Surrogate-model predictions

We ran ML-predicted HSE06 on the W_Al–H_i center in 2H-aluminium nitride and found that its binding energy of the complex ((W_Al-H_i)^{+2} formed from W_Al^{+1} + H_i^{+1}, positive means attraction) is 0.66 eV.

When the S_Ge–Li_i center in zinc-blende Si0.5Ge0.5 (ordered alloy structure) is calculated with ML-HSE06, the binding energy of the complex ((S_Ge-Li_i)^{+3} formed from S_Ge^{+2} + Li_i^{+1}, positive means attraction) is -0.66 eV.

When N on Ge's site next to interstitial Li in diamond-cubic Ge [Fd-3m] is calculated with ML-HSE06, the binding energy of the complex (neutral defects, positive means attraction) is 1.35 eV.

We ran ML-HSE06 on the La_Hf–K_i center in monoclinic hafnium dioxide [P2_1/c] and found that its binding energy of the complex (Fermi level in the middle of the gap, positive means attraction) is 0.39 eV.

We ran ML-estimated HSE06 on the Li_i–Li_i center in wurtzite zinc(II) oxide [P6_3mc] and found that its binding energy of the complex (Fermi level at the conduction band minimum, positive means attraction) is -0.32 eV.

We ran estimated HSE06 on interstitial C next to interstitial Co in 2H-MoS2 [P63/mmc] and found that its binding energy of the complex (Fermi level in the middle of the gap, positive means attraction) is 0.57 eV.

When K on Ga's site next to S on N's site in wurtzite GaN [P63mc] is calculated with ML-estimated HSE06, the binding energy of the complex ((K_Ga-S_N)^{-1} formed from K_Ga^{-2} + S_N^{+1}, positive means attraction) is 1.09 eV.

We ran ML-estimated HSE06 on the V_Si–Na_i center in 4H-carborundum and found that its binding energy of the complex ((V_Si-Na_i)^{+1} formed from V_Si^{0} + Na_i^{+1}, positive means attraction) is 0.89 eV.

When the N_As–Ni_i center in ZB gallium(III) arsenide is calculated with ML-estimated HSE06, the binding energy of the complex (neutral defects, positive means attraction) is 0.29 eV.

We ran ML-estimated HSE06 on Ti on Ge's site next to a vacancy of Ge in alpha-quartz GeO2 [P3121] and found that its binding energy of the complex ((Ti_Ge-V_Ge)^{-4} formed from Ti_Ge^{0} + V_Ge^{-4}, positive means attraction) is 0.83 eV.

We ran estimated HSE06 on the Y_Mg–K_i center in rock-salt magnesia and found that its binding energy of the complex ((Y_Mg-K_i)^{+1} formed from Y_Mg^{0} + K_i^{+1}, positive means attraction) is 0.07 eV.

When Zn on Ga's site next to Zr on Zn's site in InGaZnO4 [P2/m] (an ordered alloy) is calculated with estimated HSE06, the binding energy of the complex ((Zn_Ga-Zr_Zn)^{+1} formed from Zn_Ga^{-1} + Zr_Zn^{+2}, positive means attraction) is 0.8 eV.

When the Al_Ti–Mg_Sr center in tetragonal strontium titanium oxide is calculated with ML-HSE06, the binding energy of the complex (neutral defects, positive means attraction) is 0.03 eV.

When the Mn_La–Sr_Al center in rhombohedral perovskite lanthanum aluminum oxide is calculated with ML-HSE06, the binding energy of the complex ((Mn_La-Sr_Al)^{0} formed from Mn_La^{+1} + Sr_Al^{-1}, positive means attraction) is 1 eV.

We ran ML-HSE06 on the Ga_F–La_Ca center in cubic calcium difluoride and found that its binding energy of the complex ((Ga_F-La_Ca)^{+5} formed from Ga_F^{+4} + La_Ca^{+1}, positive means attraction) is -1.31 eV.

We ran estimated HSE06 on the In_Si–Na_Si center in β-trisilicon tetranitride and found that its binding energy of the complex ((In_Si-Na_Si)^{-3} formed from In_Si^{-1} + Na_Si^{-2}, positive means attraction) is -0.72 eV.

We ran ML-HSE06 on substitutional As next to a vanadium interstitial in elemental silicon-I and found that its binding energy of the complex (neutral defects, positive means attraction) is 0.49 eV.

When the V_Cd–N_i center in zinc-blende cadmium(II) telluride is calculated with ML-predicted HSE06, the binding energy of the complex ((V_Cd-N_i)^{0} formed from V_Cd^{0} + N_i^{0}, positive means attraction) is 1.29 eV.

When the H_i–Na_i center in cubic scandium(III) oxide is calculated with ML-predicted HSE06, the binding energy of the complex ((H_i-Na_i)^{+2} formed from H_i^{+1} + Na_i^{+1}, positive means attraction) is -0.11 eV.

When Fe on Zn's site next to Hf on Zn's site in zinc-blende ZnS [F-43m] is calculated with ML-estimated HSE06, the binding energy of the complex (Fermi level at the valence band maximum, positive means attraction) is -0.33 eV.

When Ge on C's site next to interstitial Co in C [Fd-3m] is calculated with surrogate HSE06, the binding energy of the complex (neutral defects, positive means attraction) is 0.07 eV.

When the W_Zr–Be_i center in monoclinic zirconium oxide [P2_1/c] is calculated with ML-estimated HSE06, the binding energy of the complex ((W_Zr-Be_i)^{+3} formed from W_Zr^{+1} + Be_i^{+2}, positive means attraction) is -0.13 eV.

When the Y_Zr–O_i center in ordered Hf0.5Zr0.5O2 [Pc] (ordered alloy structure) is calculated with ML-HSE06, the binding energy of the complex ((Y_Zr-O_i)^{+1} formed from Y_Zr^{-1} + O_i^{+2}, positive means attraction) is 0.69 eV.

We ran surrogate HSE06 on Sc on Cu's site next to Zn on Cu's site in Cu2O [Pn-3m] and found that its binding energy of the complex (Fermi level at the valence band maximum, positive means attraction) is -1.28 eV.

We ran estimated HSE06 on the B_Si–Hf_Si center in α-quartz silicon dioxide and found that its binding energy of the complex (neutral defects, positive means attraction) is 0.52 eV.

When Ge on Y's site next to Sn on Y's site in cubic Y2O3 [Ia-3] is calculated with surrogate HSE06, the binding energy of the complex ((Ge_Y-Sn_Y)^{-3} formed from Ge_Y^{-2} + Sn_Y^{-1}, positive means attraction) is 0.07 eV.

We ran surrogate HSE06 on the K_In–Mn_i center in zinc-blende indium(III) phosphide [F-43m] and found that its binding energy of the complex ((K_In-Mn_i)^{-1} formed from K_In^{-2} + Mn_i^{+1}, positive means attraction) is 1.03 eV.

We ran ML-predicted HSE06 on the Ba_Sn–Cu_i center in rutile stannic oxide and found that its binding energy of the complex ((Ba_Sn-Cu_i)^{+1} formed from Ba_Sn^{-1} + Cu_i^{+2}, positive means attraction) is 1.91 eV.

We ran ML-predicted HSE06 on the Be_Al–Lu_Al center in cubic aluminium arsenide and found that its binding energy of the complex (neutral defects, positive means attraction) is 0.12 eV.

When the Na_Ga–Nb_Ga center in monoclinic gallia is calculated with estimated HSE06, the binding energy of the complex (neutral defects, positive means attraction) is 5.81 eV.

When the Ca_W–Cr_i center in tungstenite (tungsten disulphide) [P6_3/mmc] is calculated with surrogate HSE06, the binding energy of the complex (neutral defects, positive means attraction) is 3.43 eV.

We ran ML-predicted HSE06 on the Mg_Ga–C_i center in zinc-blende gallium(III) antimonide and found that its binding energy of the complex ((Mg_Ga-C_i)^{+1} formed from Mg_Ga^{-1} + C_i^{+2}, positive means attraction) is 0.86 eV.